formula, space group, system, theory, result
NiPd11Zn4, P-42m, V_Zn^0 center, ML-r²SCAN, change of the net moment by a vacancy 0.182 μB
In2Br2F, C2/m, -, ML-r²SCAN, r2SCAN gap without the coupling 1.76 eV
Ni4Sn3Sb, Pmm2, -, ML-r²SCAN, resistivity times mean free path 10.8 ×10⁻¹⁶ Ω m²
B6HV2OS4, Fdd2, -, ML-r2SCAN+rVV10, wavelength (dip in reflectance) 523 nm
Y3TiCo8, R3m, -, ML-r²SCAN, highest plasma frequency 2.88 eV
LaGaO3, Pm-3m, (110) slab, ML-r²SCAN, estimated gap at face 3.51 eV
Zr2Ni3AgGe4, P-4m2, -, ML-r²SCAN, width of hyperbolic range 0.000 eV
Ca3Ni2Ge3, Cmcm, -, ML-r²SCAN, unscreened plasma energy of free electrons 3.41 eV
ordered Mn2Hg0.5Zn0.5GeTe4, P21/m, -, ML-r²SCAN, zero point energy 20.2 meV/atom
SrClF, P4/nmm, -, ML-r2SCAN+rVV10, hole mass (along c) 5.2 m_e
CsCuTe, R-3, -, ML-r2SCAN+rVV10 and r2SCAN, hole polaron binding 25.1 meV
FeIn2MoO6, P1, -, ML-r2SCAN+U shifted to the HSE06 gap, onset of direct absorption at 10 per μm 2.40 eV
InSnIrSe, R3m, -, ML-r2SCAN+rVV10, width of hyperbolic range 0.000 eV
Ni8InGe8O3(BO3)15, R3, -, ML-r2SCAN+U, magnetisation 0.039 T
Mg2Ta2O7, Fd-3m, 300 K, ML-r²SCAN, frequency below which heat is carried (90%) 347 cm-1
Na2CeUN4, P2/m, -, ML-r²SCAN, formation energy with spin-orbit coupling -1.25 eV/atom